# Approximate values from a learned model for known or invented materials

We ran ML-r²SCAN+rVV10 on Nb24Ge5Bi35Sb8 (C2) and found that its density ρ is 10.3 g/cm^3.